Properties predicted by machine learning for possibly hypothetical materials (not calculations)

DyCoIn5 [P4/mmm, #123] by ML-r²SCAN -> room-temperature resistivity 14 μΩ cm
CaMg14Sn [Amm2] by ML-PBEsol+SOC -> room-temperature resistivity 19 μΩ cm
Rh6Zn5Bi [P31m, #157] by ML-r²SCAN -> room-temperature resistivity 11 μΩ cm
Nb4AuIn [Cmmm, #65] by ML-r²SCAN -> room-temperature resistivity 28 μΩ cm
MgSc4In8CuAg8 [P4/mmm, #123] by ML-r²SCAN -> room-temperature resistivity 18 μΩ cm
Pt6Cu5Ca [Cmmm, #65] by ML-r²SCAN -> room-temperature resistivity 7 μΩ cm
BaAuMg3 [I4mm, #107] by ML-r²SCAN -> room-temperature resistivity 25 μΩ cm
TiVSi [I4/mmm] by ML-r²SCAN -> room-temperature resistivity 21 μΩ cm
HoAlAs4 [Cmmm, #65] by ML-r²SCAN -> room-temperature resistivity 36 μΩ cm
LaScIn [P-62m, #189] by ML-GGA-PBEsol -> room-temperature resistivity 137 μΩ cm
Hf2TiC3 [P-3m1, #164] by ML-r²SCAN -> room-temperature resistivity 14 μΩ cm
Ca2YAg2 [P4/mbm, #127] by ML-r²SCAN -> room-temperature resistivity 48 μΩ cm